Estimates, from a fitted model

For each compound: ML-estimated energy gap [electron-volts]; ML-estimated thermal conductivity k [W/(cm K)]; ML-estimated formation enthalpy [eV/atom]; ML-estimated highest phonon frequency [cm⁻¹]; ML-estimated Debye characteristic temperature [K]
K$_3$NaGe$_3$Se$_8$ 2.3 0.0075 -0.84 333 168
Cs$_2$AgBi$_{0.92}$Sb$_{0.08}$Br$_6$ 2.1 0.00350 -1.26 180 137
GdKS$_4$Si (P2$_1$2$_1$2$_1$) 3.7 0.0122 -1.65 541 244
Al2S1.5Se1.5 3.5 0.0247 -1.28 492 295
TbMg$_2$H$_7$ (terbium magnesium hydride) 3.2 0.0352 -0.41 1591 550
LiVCu0.95Cd0.05O4 2.2 0.0248 -2.02 874 499
Sn$_{0.2}$Te$_{0.28}$Pb$_{0.8}$Se$_{0.72}$ 0.07 0.0095 -0.44 60.5 180
Sr$_2$GaNb$_{0.8}$Ta$_{0.2}$O$_6$ 3.8 0.0321 -3.06 828 443
AgSc(SO4)2 4.8 0.0167 -1.96 1268 375
AuCl3Mo2S 1.9 0.0106 -0.81 503 167
CaW0.9Mo0.1O4 4.5 0.0310 -2.77 925 342
Ca$_3$B$_4$SO$_{12}$ 7.2 0.0285 -2.82 1521 546
Ba$_3$V$_2$Cd$_2$Te$_9$Se 0.51 0.00474 -0.98 292 153
RbCe$_{0.6}$La$_{0.4}$TeSe 2.1 0.0100 -1.83 179 171
Li$_{13}$As$_4$N$_{10}$Cl$_3$ 4.0 0.0316 -0.76 933 490
Si$_{0.2}$Ge$_{0.8}$Se$_2$ 2.2 0.0160 -0.40 441 192
Rb$_2$SnI$_5$H 2.0 0.00308 -0.95 633 104
Sb$_2$S$_{0.6}$Se$_{2.4}$ 1.2 0.0088 -0.26 271 181
TbSc$_{0.71}$In$_{0.29}$O$_3$ (terbium scandium indium oxide) 4.8 0.0218 -3.60 668 470
RbGaS$_{1.44}$Se$_{0.56}$ 3.2 0.0123 -1.23 396 203
P$_3$Bi(SnO$_4$)$_3$ 3.5 0.0173 -2.06 1130 293
CaNd$_4$CdGeSe$_{10}$ 1.9 0.0065 -1.68 269 229
Ag$_3$WO$_7$ (silver tungsten oxide) 1.6 0.0248 -0.80 858 257
Mo0.8W0.2S2 2.0 0.71 -0.96 470 302